Neural-network predictions for known or invented materials (not simulated directly):

compound	space group	case	method	remark	result
AgBSeS	Cc	-	ML-r2SCAN+rVV10	without LO-TO splitting	ω_max(Γ) 679 1/cm
Ga0.75In0.25N–ZnO heterointerface on a (0001) GaN substrate	-	-	ML-HSE06 with spin–orbit coupling	this method failed a lab check	valence-band offset (first layer minus the second layer) 0.17 eV
YZn12 on β-Ga2O3(-201)	-	-	ML-DFT (r2SCAN)	-	γ_int -0.87 J m-2
rubidium zinc bromide	P2_1/m	(001) facet	ML-r2SCAN+rVV10	-	surface energy 0.17 J m-2
amorphous SiO2/HfO2 gate stack with 75% Po–25% B oxide dipole layer	-	-	ML-DFT (r2SCAN)	a learned potential made the glass; this method failed a lab check; the HfO2 is largely crystalline	V_t shift -0.895 V
TiCd4Ga3Fe4Rh	R3m	-	ML-DFT (r2SCAN)	-	enthalpy of formation -0.06 eV atom⁻¹
ScCu9Si4	I4/mcm	(001) facet	ML-DFT (r2SCAN)	-	adsorption energy of OH calculated with the r²SCAN functional -1.16 eV
CaSb2F12	Fd-3m	Sb self-interstitial	ML-DD-RSH-CAM	further charges may be stable	ε(0/+) − E_v 8.57 eV
RuGa/ZnO(000-1) Schottky contact	-	-	ML-r2SCAN with HSE06 band edges	this method failed a lab check	Φ_Bn -0.05 eV
Li(110) on Y2SiO5(−111) (X2 oxyorthosilicate structure)	-	-	ML-r2SCAN+rVV10	this method failed a lab check	W_sep 1.11 J m-2
amorphous Hf0.8Al0.2O1.9 on Si3Ge	-	-	ML-r2SCAN with hybrid band edges	a learned potential made the glass; this method failed a lab check	conduction band offset (CBO, the insulator relative to the semiconductor) 1.89 eV
ordered Sr0.5Ca0.5H2	P2_1/m	(30-1) facet	ML-DFT (r2SCAN)	-	ionization energy 4.83 eV
BeGeN2	Pna21	(010) surface, from the bulk band edges	ML-hybrid DFT (HSE06)	-	ionization energy 6.93 eV
cubic CoGa(110)/cubic Fe4N(100) interface	-	-	ML-r2SCAN+rVV10	this method failed a lab check	W_sep 3.74 J m-2
LaYSiO4Te	Pbcm	-	ML-DFT (r2SCAN)	-	bulk modulus B_0 107 GPa
LaPd2O4	I4_1/a	-	ML-DFT (r2SCAN)	-	orientation-averaged linear expansion coefficient α(300 K) 7.5 ppm/°C